Output of a DFT surrogate for known or invented materials.

| compound | space group | system | method | remark | result |
|---|---|---|---|---|---|
| Li₃Ru₈C₈ | R3̄m, No. 166 | (0001) surface plane | ML-r²SCAN | - | DFT-r2SCAN adsorption energy of atomic oxygen 0.02 eV |
| single-layer PbI₂/Ni (111) interface | - | - | ML-r²SCAN+rVV10 with HSE06 band edges | this method failed a lab check | barrier height Φ_Bn -0.09 eV |
| Sr5Zr3Bi12 | P-62m | Sr and Zr on each other's sites, charge: 0 | ML-r²SCAN | - | energy cost of swapping two nearby atoms 1.01 eV |
| non-crystalline Si–Mg–O–N (23.5 at.% Si, 16.3 at.% Mg, 54.2 at.% O and 6 at.% N) | - | - | an ML model of a learned potential | - | density ρ 2.61 g/cm³ |
| Ca₈BC₃N₄ | R3̄m, No. 166 | (0001) surface plane | an ML model of the study of adsorption in HSE06 (starting from r²SCAN's structures) | - | energy of hydrogen adsorption with the Heyd–Scuseria–Ernzerhof (HSE06) functional -0.91 eV |
| non-crystalline Si–Mg–O–N (32.4 at.% Si, 6.6 at.% Mg, 40.3 at.% O and 20.7 at.% N) | - | - | ML-HSE06 | a learned potential made the glass | estimated band gap (tail states included) 4.49 eV |
| TcSn | Pm-3m | - | ML-r²SCAN | - | α_V/3 at 300 K 12.3 ×10⁻⁶ K⁻¹ |
| MnBiRhF₈ | Cmme, No. 67 | - | ML-r²SCAN+U+rVV10 | - | average electron effective mass 2.8 m_0 |
| Zr₈Ta₃Si₆C₄ | P4̄m2, No. 115 | - | ML-r²SCAN | - | modulus of rigidity (G) 118 GPa |
| Nb₂WSc₂Ag₂ | I4/mmm, No. 139 | (001) surface plane | ML-r²SCAN | - | E_surf 1.04 J/m² |
| YPd3 on AlP(001) | - | - | ML-r²SCAN | - | γ_int 0.43 J/m² |
| single-layer Sb₂Te₃/NbC (100) interface | - | - | ML-r²SCAN+rVV10 with HSE06 band edges | this method failed a lab check | barrier height Φ_Bn -0.37 eV |